Rough figures, taken from calculations and perturbed at random

Compound & Symmetry & Case & Theory & Remark & Result \\
\hline
diamond (C) & - & Al on C's site next to As on C's site & approximate HSE06 & - & neutral-state association energy 4.08 eV \\
monoclinic HfO2 & - & Nb on the Hf sublattice and the La-on-Hf substitution side by side & approximate HSE06 & - & energy lowering upon pairing, La_Hf(-1) + Nb_Hf(0) → La_Hf–Nb_Hf(-1) 0.27 eV \\
hexagonal La2O3 & - & complex of a Hf atom occupying a La site and a Hf_La substitution & approximate HSE06 & - & binding energy for E_F pinned at mid-gap 0.24 eV \\
3C-SiC & F-43m & B on the Si sublattice immediately neighbouring one P atom in place of a host Si atom & approximate HSE06 & - & neutral complex dissociation energy 2.47 eV \\
rhombohedral LaAlO3 & R-3c & Hf_Al-Sr_La complex & approximate HSE06 & - & Fermi-level-dependent binding energy at the valence band's top -0.08 eV \\
crystalline InGaZnO4, with Ga and Zn ordered in rows & - & Al_Ga-Sn_Ga complex & approximate HSE06 & - & binding energy (positive if they attract) (Fermi level at the valence band's top) 0.26 eV \\
2H-WS2 & - & C at a site normally held by S and substitutional N on the S site on neighbouring sites & approximate HSE06 & - & energy lowering upon pairing, C_S(0) + N_S(-1) → C_S–N_S(-1) 0.34 eV \\
wurtzite GaN & - & C_N-Sn_Ga complex & approximate HSE06 & - & binding energy for C_N(0) + Sn_Ga(+1) → C_N–Sn_Ga(+1) 0.49 eV \\
α-quartz SiO2 & P3221 & first-neighbour pair formed by the N-on-O substitution and F occupying one O site & approximate HSE06 & - & defect-pair binding energy for F_O(-1) + N_O(-1) → F_O–N_O(-2) -0.58 eV \\
bixbyite Y2O3 & - & substitutional Zr on the Y site immediately neighbouring Ge occupying one Y site & approximate HSE06 & - & complex binding energy, Ge_Y(+1) + Zr_Y(+1) → Ge_Y–Zr_Y(+2) -0.29 eV \\
HfSiO4 & I41/amd & P on the Si sublattice adjacent to Y occupying one Hf site & approximate HSE06 & - & binding energy (attraction positive) for P_Si(+1) + Y_Hf(-1) → P_Si–Y_Hf(0) 0.78 eV \\
quartz-type GeO2 & - & substitutional Al on the Ge site immediately neighbouring the Y-on-Ge substitution & approximate HSE06 & Al_Ge–Y_Ge can rearrange into a lower defect; the host may rearrange around Al_Ge–Y_Ge(+2); Y_Ge can rearrange into a lower defect; the host may rearrange around Y_Ge(+2); a lower state of Y_Ge(+2) may be missing & binding energy (positive if they attract) (Al_Ge(0) + Y_Ge(+2) → Al_Ge–Y_Ge(+2)) 0.44 eV \\